Y₃GeTe₂ [Immm] by ML-r2SCAN+rVV10 => optical reflectivity R at 550 nm 34.5 %
RbBi(SeO4)2 [R-3] by ML-r2SCAN shifted to the HSE06 gap + spin-orbit coupling => Δn(λ → ∞) 0.0233
Ga2BiMoO6 [C2/c], (20-1) surface, from the bulk band edges by ML-HSE06 => conduction band minimum below the vacuum level 3.10 eV
Ba₂Ca₂Zn₂CrFeN₆ [P1̄] by ML-r2SCAN => net magnetic moment μ 0.001 μB per atom